Q: What does ML-HSE give for Se-site As in PtSe2 [No. 61] (remark: further charges may be stable)?
A: The transition level above valence band (0/-1) is 0.1 eV.

Task: estimate the ML-HSE result for O-site Cl in Li2O2 [No. 189] (remark: further charges may be stable).
Answer: transition level above valence band (0/-1) 1.8 eV

Q: What does ML-HSE give for P-site S in AsP5 [No. 8] (remark: further charges may be stable)?
A: The transition level above valence band (0/-1) is 0.5 eV.

Q: What does ML-DD-RSH-CAM give for the N vacancy in ZnBePN3 [No. 9] (remark: further charges may be stable)?
A: The transition level above valence band (0/-1) is 4.4 eV.